Li3Ba3SiAsS9 (I-42m) by ML-r2SCAN -> predicted volume deformation potential of the band gap aV 0.9 eV